These calculated values have been blurred a little, so none is exact

| Crystal | Symmetry | Case | Functional | Remark | Binding energy of the +8 complex [eV] |
|---|---|---|---|---|---|
| o-HfO2 | Pca21 | first-neighbour pair formed by a vacant O site and a single C atom replacing O | approximate HSE06 | the host may rearrange around C_O–v_O(+8); C_O–v_O(+8) may not be converged; the host may rearrange around C_O(+6); C_O(+6) may not be converged | -2.4 |